Surrogate-model predictions

With ML-HSE06, we obtain for the Li_Zn-C_i complex in wurtzite ZnO a fixed-charge binding energy for Li_Zn(-1) + C_i(+1) → Li_Zn–C_i(0) of 1.22 eV.